Neural-network predictions for possibly hypothetical materials (not first-principles results):

ML-r2SCAN+rVV10 predicts that Cmc21 BaMgF4(010) on I4/mmm TiGa3(112) has a shortest distance across of 2.16 Å.
ML-r2SCAN+SOC gives Cs<sub>7</sub>Rb<sub>2</sub>InPbI<sub>12</sub> in C222<sub>1</sub> a conduction spin splitting of 3.3 meV.
ML-r2SCAN+rVV10 predicts that In<sub>6</sub>Po<sub>4</sub>Te<sub>2</sub>S<sub>3</sub> in R3m has a universal anisotropy index of 1.30.
ML-DFT-r2SCAN predicts that Rb2LiAsO4 in Cmc21 has an electron Frohlich coupling of 3.56.
ML-DFT-HSE06 predicts that ZnCrNpO<sub>4</sub> in Imma has a reflectance below the gap of 0.135.
ML-DFT-r2SCAN predicts that Lu<sub>2</sub>Ni<sub>2</sub>Sc in Cmmm has a resistivity times mean free path of 14.5 ×10⁻¹⁶ Ω m².
ML-DFT-r2SCAN gives Bi<sub>2</sub>Ga<sub>5</sub>AlO<sub>12</sub> in P2<sub>1</sub> a net magnetic moment of 0.000 μB/atom.
ML-DFT-r2SCAN gives Sc<sub>3</sub>Co<sub>2</sub>Ga<sub>3</sub> in P-62m a mean sound speed of 3.16 km/s.